Estimated by a model fitted to DFT

Calculations on R-3c IrF3(0001) on R-3m MgB9N(0001) with ML-r2SCAN+rVV10 yield a work of separation of 3.78 J/m².

With ML-r2SCAN+rVV10, we obtain for hexagonal TaB₂(0001) on top of rhombohedral RbErO₂(0001) (remark: this method failed a lab check: work of separation) a work of separation of 0.53 J/m².

Calculations on hexagonal BaAg₅(112̄1) on top of tetragonal NbPd₃(112) with ML-r2SCAN+rVV10 yield a work of separation of 2.49 J/m².

Calculations on Sn(100) deposited on rutile-type SiO₂(100) with ML-r2SCAN+rVV10 (remark: this method failed a lab check: a work of adhesion's change between two substrates) yield a work of separation of 0.35 J/m².

With ML-r2SCAN+rVV10, we obtain for monoclinic Nb₂Se₃(101̄) on top of tetragonal CuGaSe₂(101) (remark: this method failed a lab check: work of separation) a work of separation of 0.37 J/m².

With ML-r2SCAN+rVV10, we obtain for hexagonal Zn(0001) on top of cubic TaC(100) a work of separation of 1.47 J/m².

With ML-r2SCAN+rVV10, we obtain for Pd(001) deposited on Hf-terminated HfB₂(0001) (remark: this method has passed no lab check, and failed one on pairs that react) a work of separation of 5.95 J/m².

With ML-r2SCAN+rVV10, we obtain for tetragonal Hf₃Ge₂(110) on top of cubic DyH₂(110) a work of separation of 2.53 J/m².

Calculations on I-42d CuInSe2(101) on I-42d CdGeAs2(101) with ML-r2SCAN+rVV10 yield a work of separation of 0.5 J/m².

With ML-r2SCAN+rVV10, we obtain for hexagonal LaZn₅(101̄0) on top of orthorhombic Co₂Si(101) a work of separation of 3.23 J/m².

Calculations on Os(0001) deposited on Al₂SiO₅(101) with ML-r2SCAN+rVV10 (remark: this method failed a lab check: a work of adhesion's change between two substrates) yield a work of separation of 1.05 J/m².

Calculations on Fm-3m TmN(100) on P63/mmc CaIn2P2(0001) with ML-r2SCAN+rVV10 yield a work of separation of 1.34 J/m².

Calculations on tetragonal Y₂BiO₂(103) on top of monoclinic ZrSe₃(001) with ML-r2SCAN+rVV10 (remark: this method failed a lab check: work of separation) yield a work of separation of 0.73 J/m².

With ML-r2SCAN+rVV10, we obtain for P63/mmc MoS2(0001) on Fm-3m Cs2SnCl6(111) a work of separation of 0.25 J/m².

Calculations on Co(0001) deposited on WB(110) with ML-r2SCAN+rVV10 (remark: this method has passed no lab check, and failed one on pairs that react) yield a work of separation of 4.27 J/m².

Calculations on C15 NdPt₂(100) on top of tetragonal Hf₅Te₄(100) with ML-r2SCAN+rVV10 yield a work of separation of 1.67 J/m².

With ML-r2SCAN+rVV10, we obtain for fcc Pt(110) on top of cubic Ge(111) (remark: this method failed a lab check: work of separation) a work of separation of 3.27 J/m².

Calculations on Pt(111) deposited on CaTiO₃(100) with ML-r2SCAN+rVV10 (remark: this method failed a lab check: a work of adhesion's change between two substrates) yield a work of separation of 1.11 J/m².

With ML-r2SCAN+rVV10, we obtain for P21/c TaON(100) on I4/mmm Ba4As2O(001) a work of separation of 1.01 J/m².

With ML-r2SCAN+rVV10, we obtain for cubic V₃Sb(111) on top of hexagonal InN(0001)A (remark: this method failed a lab check: work of separation) a work of separation of 4.16 J/m².

Calculations on cubic YMg(100) on top of cubic InP(100) with ML-r2SCAN+rVV10 (remark: this method failed a lab check: work of separation) yield a work of separation of 3.31 J/m².

Calculations on cubic SiGe(110) on top of orthorhombic Ag₂SO₄(011) with ML-r2SCAN+rVV10 yield a work of separation of 1.55 J/m².

Calculations on orthorhombic NbB(010) on top of hexagonal Ti₂InN(0001) with ML-r2SCAN+rVV10 yield a work of separation of 4.47 J/m².

With ML-r2SCAN+rVV10, we obtain for I4/mcm Ta2Ni(211) on Ibam Ba2ZnBi2(011) (remark: this method failed a lab check: work of separation) a work of separation of 2.11 J/m².

Calculations on Cmcm ScGe2(010) on Fd-3m LiGa(111) with ML-r2SCAN+rVV10 yield a work of separation of 1.42 J/m².

With ML-r2SCAN+rVV10, we obtain for rhombohedral Zr₃O(101̄1) on top of CsCl-type PrHg(100) a work of separation of 2.62 J/m².

With ML-r2SCAN+rVV10, we obtain for tetragonal MnPd(001) on top of orthorhombic SrZrO₃(101) (remark: this method failed a lab check: work of separation) a work of separation of 1.73 J/m².

Calculations on rhombohedral PdCoO₂(011̄5) on top of hexagonal Cr₂AlC(0001) with ML-r2SCAN+rVV10 yield a work of separation of 3.94 J/m².

With ML-r2SCAN+rVV10, we obtain for hexagonal NbB₂(101̄1) on top of chalcopyrite ZnSnSb₂(110) (remark: this method failed a lab check: work of separation) a work of separation of 1.31 J/m².

With ML-r2SCAN+rVV10, we obtain for hexagonal MnAs(101̄0) on top of orthorhombic LaGaO₃(100) (remark: this method failed a lab check: work of separation) a work of separation of 1.18 J/m².

With ML-r2SCAN+rVV10, we obtain for hexagonal Ti₅Si₃(0001) on top of cubic TiRu(111) a work of separation of 5.37 J/m².

Calculations on B2 TbMg(111) on top of CsCl-type NdCd(111) with ML-r2SCAN+rVV10 yield a work of separation of 2.37 J/m².